Estimates, from a fitted model

# ML-estimated elastic constant c12 [GPa]; ML-estimated volume per atom [Å³]
Er3In5O12 = 110 13.4
Rb2AgBiCl6 = 21 30
Ir0.9Nb0.1 = 200 14.4
Rb0.1K0.9B5.67 = 31 11.0
Mn15Ge26 = 41 14.9
Cs3KTlCl7 = 9 33
RbZrF5 = 18 15.9
CaKF3 = 23 16.8
Sc6Ga16Ni7 = 73 15.3
Pb3CaTa2O9 = 62 14.3
CrGaCu2 = 110 13.1
F2 = 3.6 15.2
Sr(HO)2 = 29 12.0
Mn2.43Fe0.47Ca0.1164Ba0.0036Al1.98Si3O12 = 110 9.8
Ti2GeBr12 = 6.0 34
Mo3Sb5.8Te1.2 = 74 23
Zn3Fe2F12 = 63 12.0
LiZnF3 = 59 10.3
Sc0.05Hf0.95 = 72 23
Mg0.99Mn0.01O2H2 = 43 8.2
Fe0.99Ca0.01CO3 (R-3c, #167) = 110 9.8
Mn0.2Pb0.8O1.968 = 100 12.9
OAs0.92V0.08 = 17 16.7
Zn2TlF7 = 55 12.6
Ti0.38B0.62 (P6/mmm) = 80 9.1
Ta0.16W0.84 = 200 16.1
Cs2KLaBr6 = 9 42
LiTe6 = 12 31
HfSiS4 = 20 22
V0.54Ni0.46 = 130 12.3
Mo0.03W0.97S2 = 63 17.7
VGaO4 = 90 11.9